Machine-learning estimates, not calculations

1. cubic MgAl₂O₄(100) covered by tetragonal YSi₂(001): ML-predicted r2SCAN+rVV10 (remark: this method failed a lab check: work of separation) interface separation energy 1.73 J/m^2
2. cubic LaZn(110) covered by antifluorite Rh₂P(110): ML-predicted r2SCAN+rVV10 interface separation energy 3.22 J/m^2